Estimates from a network trained on simulations for possibly hypothetical materials (not calculations)

Compound; Space group; Case; Method; Remark; Result
1L TiS3 on a NiTe2 electrode; -; -; ML-r2SCAN+rVV10; -; work of separation without relaxation 0.3 J/m²
amorphous Co74B15Hf11; -; -; ML-r2SCAN meta-GGA; a learned potential made the glass; E_form 0.0 eV per atom
amorphous P21Se49Te30; -; -; ML-r2SCAN with HSE06's shift; "a learned potential made the glass; this method failed a lab check"; predicted Tauc optical gap 1.0 eV
Ca2Mg(NO3)6·12H2O; R-3; -; ML-r2SCAN+rVV10; -; electron effective mass m* 19 m_0
amorphous Ti47Mo53; -; -; ML-r2SCAN meta-GGA; "a learned potential made the glass; the modulus is about 15% above a fully relaxed glass's"; tensile modulus 112 GPa
1L InSe on an As(01-12) electrode; -; -; ML-r2SCAN+rVV10; -; work of separation without relaxation 0.3 J/m²
VIr3/InAlAs2(001) metal-semiconductor junction; -; -; ML-r2SCAN meta-GGA; -; interfacial energy σ 1.2 J/m²
barite-type barium chromate(VI); -; Cl_O center; ML-HSE06 hybrid DFT; further charges may be stable; (-1/0) defect level above the top of the valence band 4.0 eV